Estimates, from a fitted model

# ML-estimated band gap energy [eV]; ML-estimated linear thermal expansion coefficient [×10⁻⁶ K⁻¹]
Pb0.9In0.1Se: 0.35 19
CsNaPd0.1Sn0.9F6: 3.60 25
Ag2 Se3 Ti1: 0.65 14
Cs0.08Rb0.92TiPO5: 3.34 9
Br5 La1 O16 V1: 3.53 27
RbInS1.94Ga0.06: 3.11 20
Mo1 Nd6 O12: 3.00 10
Br1 F1 Hg1: 2.97 27
Tl0.4Ag0.6Sb6S9: 1.51 18
Al1 K6 Sb3: 1.02 32
TbAs0.01N0.99: 1.42 9
As1 Ge1 Pt1: 0.71 9
LiH4CBrN2O: 5.41 29
Bi1 K1 Te2: 0.58 23
B8 O15 Pr2: 7.13 10
Al1 Cs6 P3: 1.09 31
CrSr2O5: 1.80 15
Rb5GaSe4: 2.69 30
Ba2 S5 Sc1 Y1: 2.58 12
As1 Ga1 O8 S2: 5.19 19
Cr0.58Ga0.42CuO2: 2.95 7.0
La1 Na1 S1 Se1: 3.23 16
Ge1 O5 Rb1 Ta1: 4.18 7.5
In10 Na6 S26 Si3 Zn2: 3.12 13